{"formula": "Pbca ZnSb(100) on I-4 InPS4(100)", "xc": "ML-r2SCAN+rVV10 with HSE06 band edges", "E_v(ZnSb) - E_v(InPS4) [eV]": 2.02}
{"formula": "zinc-blende aluminum antimonide (110)/cubic gadolinium oxide (110) interface", "xc": "ML-r2SCAN+rVV10 with HSE06 band edges", "remark": "4f levels left out", "E_v(AlSb) - E_v(Gd2O3) [eV]": 2.96}
{"formula": "Fm-3m KH(100) on Fm-3m AgBr(100)", "xc": "ML-r2SCAN+rVV10 with HSE06 band edges", "E_v(KH) - E_v(AgBr) [eV]": -1.10}
{"formula": "C2/m CuNbO3(110) on Pa-3 MgTe2(110)", "xc": "ML-r2SCAN+rVV10 with HSE06 band edges", "E_v(CuNbO3) - E_v(MgTe2) [eV]": -1.08}
{"formula": "tetragonal hafnium oxide (001)/tetragonal zinc gallium telluride (100) interface", "xc": "ML-r2SCAN+rVV10 with HSE06 band edges", "E_v(HfO2) - E_v(ZnGa2Te4) [eV]": -3.18}
{"formula": "cubic boron arsenide (110)/cubic germanium(100) interface, fit 2", "xc": "ML-r2SCAN+rVV10 with HSE06 band edges", "E_v(BAs) - E_v(Ge) [eV]": -0.51}
{"formula": "Pn-3m SiC2N4(110) on P2/c GdTaO4(010)", "xc": "ML-r2SCAN+rVV10 with HSE06 band edges", "remark": "4f levels left out", "E_v(SiC2N4) - E_v(GdTaO4) [eV]": 1.05}
{"formula": "tetragonal niobium dioxide (100)/paraelectric barium aluminate (0001) interface", "xc": "ML-r2SCAN+rVV10 with HSE06 band edges", "E_v(NbO2) - E_v(BaAl2O4) [eV]": 3.30}
{"formula": "orthorhombic Ag3PSe4(110)/orthorhombic lead zirconate (100) interface, fit 3", "xc": "ML-r2SCAN+rVV10 with HSE06 band edges", "E_v(Ag3PSe4) - E_v(PbZrO3) [eV]": 0.57}
{"formula": "P63/mmc GaS(0001) on Fd-3m Ge(111)", "xc": "ML-r2SCAN+rVV10 with HSE06 band edges", "E_v(GaS) - E_v(Ge) [eV]": -1.49}
{"formula": "orthorhombic Ag2BaSnSe4(001)/fluorite calcium fluoride (111) interface", "xc": "ML-r2SCAN+rVV10 with HSE06 band edges", "E_v(Ag2BaSnSe4) - E_v(CaF2) [eV]": 5.15}
{"formula": "cubic iron monosilicide (110)/monoclinic ditellurium pentoxide (100) interface", "xc": "ML-r2SCAN+rVV10 with HSE06 band edges", "E_v(FeSi) - E_v(Te2O5) [eV]": 1.93}
{"formula": "cubic potassium magnesium fluoride (110)/orthorhombic barium metaniobate (010) interface", "xc": "ML-r2SCAN+rVV10 with HSE06 band edges", "E_v(KMgF3) - E_v(BaNb2O6) [eV]": -2.70}
{"formula": "triclinic calcium pyrovanadate (001)/monoclinic tantalum oxynitride (100) interface", "xc": "ML-r2SCAN+rVV10 with HSE06 band edges", "E_v(Ca2V2O7) - E_v(TaON) [eV]": -1.39}
{"formula": "hexagonal molybdenum ditelluride (0001)/tetragonal praseodymium oxytelluride (101) interface", "xc": "ML-r2SCAN+rVV10 with HSE06 band edges", "remark": "4f levels left out", "E_v(MoTe2) - E_v(Pr2O2Te) [eV]": -0.88}
{"formula": "rhombohedral NaScO2(0001)/hexagonal gallium nitride (11-20) interface", "xc": "ML-r2SCAN+rVV10 with HSE06 band edges", "E_v(NaScO2) - E_v(GaN) [eV]": 1.49}